Within ML-DFT-r2SCAN, Sr3Ni2P4 in C2/m is found to have a solar-weighted absorptance of an optically thick sample of 60 %.
Within ML-DFT-r2SCAN, Mg2Ge6O11N2 in Cm is found to have a pressure coefficient of the band gap dE_g/dP of 52 meV/GPa.
yttrium orthoborate in P21/m was studied in ML-DFT-r2SCAN, where its lower limit of lattice thermal conductivity equals 1.6 W/m-K.
Ca5Zn2Ti in I4/mcm was studied in ML-DFT-r2SCAN, where its Im ε_inter at ħω = 0.5 eV equals 68.
Rh4ZrSb12 in Im-3 was studied in ML-r2SCAN+rVV10, where its reflectance at 450 nm equals 58 %.
The (011) facet of Cr6YGe6 in Amm2 was studied in ML-DFT-r2SCAN, where its isotropic surface stress f (tensile positive) equals 0.5 N/m.
Within ML-DFT-r2SCAN, ZnIr2Mg3Y3 in P-62m is found to have a Poisson's ratio σ of 0.33.
The (110) facet of Ga2La3B3O12 in Pc was studied in ML-DFT-r2SCAN, where its isotropic surface stress f (tensile positive) equals 0.5 N/m.
Within ML-DFT-r2SCAN, Sc2SSi in P63/mmc is found to have a reflectance at 650 nm of 48 %.
Within ML-DFT-r2SCAN, Ca11Be6Si9Sn3As34 in Cm is found to have a vib. free energy (100 K) of 34 meV/atom.
Va_Sb^0 in Rh3MnSb4 in P2/m (antimony-rich environment) was studied in ML-DFT-r2SCAN, where its variation of the total magnetic moment equals 0.1 Bohr magnetons.
Within ML-r2SCAN+U shifted to the HSE06 gap, TaScMn2O6 in R3 is found to have a direct absorption onset at α = 1 μm⁻¹ of 4.5 eV.